{"formula": "Sn2La2HfN6", "sg": "I4/mmm, no. 139", "xc": "ML-r²SCAN", "effective mass of holes in the a–b plane [m₀]": 0.63}
{"formula": "Rb3TaPoTe3", "sg": "R3m", "xc": "ML-r2SCAN+rVV10", "effective mass of holes in the a–b plane [m₀]": 1.89}
{"formula": "Sc2Gd2BrO4F3", "sg": "I4mm, no. 107", "xc": "ML-r²SCAN", "effective mass of holes in the a–b plane [m₀]": 1.19}
{"formula": "ordered LiNbTe0.5S1.5", "sg": "P3m1, no. 156", "xc": "ML-r²SCAN", "effective mass of holes in the a–b plane [m₀]": 0.59}
{"formula": "Sr8As5I", "sg": "I-4, no. 82", "xc": "ML-r2SCAN+rVV10", "effective mass of holes in the a–b plane [m₀]": 0.74}
{"formula": "MgK6S4", "sg": "P42/nmc, no. 137", "xc": "ML-r²SCAN", "effective mass of holes in the a–b plane [m₀]": 7.3}
{"formula": "CdNb2O11P2", "sg": "R3, no. 146", "xc": "ML-r²SCAN", "effective mass of holes in the a–b plane [m₀]": 4.9}
{"formula": "AlSi3As2", "sg": "P63/mcm, no. 193", "xc": "ML-r²SCAN", "effective mass of holes in the a–b plane [m₀]": 0.62}
{"formula": "Ni2ZnTl3F9", "sg": "P-3m1, no. 164", "xc": "ML-r2SCAN+U", "effective mass of holes in the a–b plane [m₀]": 2.00}
{"formula": "YCaKH6", "sg": "P-6, no. 174", "xc": "ML-r²SCAN", "effective mass of holes in the a–b plane [m₀]": 3.5}
{"formula": "melilite-type CuBa2Ge2O7", "xc": "ML-r²SCAN", "effective mass of holes in the a–b plane [m₀]": 12.1}
{"formula": "LaSnVO6", "sg": "P42nm", "xc": "ML-r2SCAN+U", "effective mass of holes in the a–b plane [m₀]": 2.18}
{"formula": "Ba4CaH10", "sg": "R-3m", "xc": "ML-r²SCAN", "effective mass of holes in the a–b plane [m₀]": 0.83}
{"formula": "Be3MgCsCl9", "sg": "P-6c2, no. 188", "xc": "ML-r²SCAN", "effective mass of holes in the a–b plane [m₀]": 12.9}
{"formula": "ZrRb2I5Br", "sg": "I4mm, no. 107", "xc": "ML-r2SCAN+rVV10", "effective mass of holes in the a–b plane [m₀]": 0.95}
{"formula": "NbRbSi3O9", "sg": "P-6c2, no. 188", "xc": "ML-r²SCAN", "effective mass of holes in the a–b plane [m₀]": 9.2}